Surrogate-model predictions

Calculations on P-3m1 La2O3(01-11) on C2/c LuNbO4(010) with ML-r²SCAN+rVV10 with HSE06 band edges yield a valence offset (film less substrate) of 1.3 eV.
With ML-r²SCAN+rVV10 with HSE06 band edges, we obtain for tetragonal LaOF(001) deposited on tetragonal K2HgO2(001) a valence offset (film less substrate) of -0.9 eV.
With ML-r²SCAN+rVV10 with HSE06 band edges, we obtain for tetragonal Bi2OS2(001) deposited on P2S3(100) [Pnma] a valence offset (film less substrate) of 0.4 eV.
With ML-r²SCAN+rVV10 with HSE06 band edges, we obtain for rhombohedral CsICl2(01-12) deposited on cubic Ge(110) a valence offset (film less substrate) of -1.5 eV.
Calculations on C2/c BiVO4(11-1) on P63/mmc MoSe2(0001) with ML-r²SCAN+rVV10 with HSE06 band edges yield a valence offset (film less substrate) of -1.1 eV.
Calculations on cubic SiC2N4(110) deposited on TiO2(110) [P42/mnm] with ML-r²SCAN+rVV10 with HSE06 band edges yield a valence offset (film less substrate) of 0.6 eV.
With ML-r²SCAN+rVV10 with HSE06 band edges, we obtain for fluorite CaF2(110) deposited on tetragonal CuGaSe2(101) a valence offset (film less substrate) of -4.7 eV.
Calculations on hexagonal PrBr3(10-10) deposited on tetragonal AgTaF6(102) with ML-r²SCAN+rVV10 with HSE06 band edges (remark: 4f levels left out) yield a valence offset (film less substrate) of 0.6 eV.
Calculations on R-3m YOF(0001) on R-3m Ca2PI(0001) with ML-r²SCAN+rVV10 with HSE06 band edges yield a valence offset (film less substrate) of -1.9 eV.
With ML-r²SCAN+rVV10 with HSE06 band edges, we obtain for monoclinic Nb2O5(100) deposited on hexagonal WSe2(0001) a valence offset (film less substrate) of -3.4 eV.
Calculations on monoclinic HfZrO4(102) [ferroelectric hafnia (210)] deposited on cubic InP(111)B, lattice match 3 with ML-r²SCAN+rVV10 with HSE06 band edges yield a valence offset (film less substrate) of -2.8 eV.
With ML-r²SCAN+rVV10 with HSE06 band edges, we obtain for tetragonal InGaSb2(100) [zincblende (110)] deposited on cubic InP(110) a valence offset (film less substrate) of 0.9 eV.